Properties predicted by machine learning for real and hypothetical materials:

According to ML-DFT-r2SCAN, a K₂Pd(SeO₄)₂(1-21) slab (space group No. 2) has a specific surface energy of 0.22 J/m^2.